Estimates for ideal, clean interfaces

Formula	Method	Remark	Result
HoMg (110)/Ag (111) interface	surrogate r²SCAN+rVV10	-	ideal work of separation (W_sep) 2.21 J/m2
MoSe2 (0001)/TeO3 (0001) interface	surrogate r²SCAN+rVV10	-	ideal work of separation (W_sep) 0.58 J/m2
TaN (10-10) (P-62m)/Hf3Ge2 (100) interface	surrogate r²SCAN+rVV10	-	ideal work of separation (W_sep) 3.96 J/m2
NiS (11-20)/CuAlTe2 (110) interface	surrogate r²SCAN+rVV10	this method failed a lab check: work of separation	ideal work of separation (W_sep) 0.68 J/m2
Hf (0001)/SiO2 (111) (α-cristobalite structure) interface	surrogate r²SCAN+rVV10	this method failed a lab check: a work of adhesion's change between two substrates	separation work 2.16 J/m2
Fm-3m Cu(111) on Cmcm Pd3S(111)	surrogate r²SCAN+rVV10	-	ideal work of separation (W_sep) 3.06 J/m2
Ta6S (10-1)/Pd4S (001) interface	surrogate r²SCAN+rVV10	-	ideal work of separation (W_sep) 4.41 J/m2
Pt3Sn (111)/TiO2-terminated BaTiO3 (001) (cubic perovskite structure) interface	surrogate r²SCAN+rVV10	this method failed a lab check: a work of adhesion's change between two substrates	separation work 1.1 J/m2
P6/mmm LaGa2(10-12) on Fm-3m Pt(100)	surrogate r²SCAN+rVV10	-	ideal work of separation (W_sep) 4.32 J/m2
MoB2 (01-12)/Ta2AlC (0001) interface	surrogate r²SCAN+rVV10	-	ideal work of separation (W_sep) 4.48 J/m2
Co2MnGe (100)/VRh3 (100) interface	surrogate r²SCAN+rVV10	-	ideal work of separation (W_sep) 5.03 J/m2
Pd (111)/MgAl2O4 (100) interface	surrogate r²SCAN+rVV10	this method failed a lab check: work of separation	ideal work of separation (W_sep) 1.39 J/m2
ZrOS (110)/PbS (110) interface	surrogate r²SCAN+rVV10	-	ideal work of separation (W_sep) 1.03 J/m2
Ti2N (110)/ZrRh3 (110) interface	surrogate r²SCAN+rVV10	-	ideal work of separation (W_sep) 5.43 J/m2
Nb6C5 (110)/Ni2In3 (10-10) interface	surrogate r²SCAN+rVV10	-	ideal work of separation (W_sep) 3.29 J/m2
Zr(0001) on CaWO4(112) (scheelite structure)	surrogate r²SCAN+rVV10	this method failed a lab check: a work of adhesion's change between two substrates	separation work 2.06 J/m2
F-43m GaN(110) on R-3m Sr3V2O8(01-12)	surrogate r²SCAN+rVV10	-	ideal work of separation (W_sep) 1.1 J/m2
Cd (0001)/ZnGa2O4 (001) (spinel structure) interface	surrogate r²SCAN+rVV10	this method failed a lab check: a work of adhesion's change between two substrates	separation work 0.86 J/m2
HfB2 (10-11)/TeO2 (100) interface	surrogate r²SCAN+rVV10	this method failed a lab check: work of separation	ideal work of separation (W_sep) 1.52 J/m2
Pt3Sn (111)/CaMoO4 (112) (scheelite structure) interface	surrogate r²SCAN+rVV10	this method failed a lab check: a work of adhesion's change between two substrates	separation work 0.66 J/m2
Pd (100)/Pt2Si (112) interface	surrogate r²SCAN+rVV10	-	ideal work of separation (W_sep) 3.7 J/m2
cubic TaN (100)/Mo3Ge (100) interface	surrogate r²SCAN+rVV10	-	ideal work of separation (W_sep) 3.38 J/m2
TiTe2 (0001)/TiGa3 (101) interface	surrogate r²SCAN+rVV10	-	ideal work of separation (W_sep) 0.91 J/m2
P6/mmm TaB2(0001) on P63/mmc Li3P(0001)	surrogate r²SCAN+rVV10	this method failed a lab check: work of separation	ideal work of separation (W_sep) 1.75 J/m2